# Output of a DFT surrogate for real and hypothetical materials

amorphous Mg68Hf32 oxide
functional: ML-DFT (r2SCAN)
remark: a learned potential made the glass
static dielectric constant: 13.9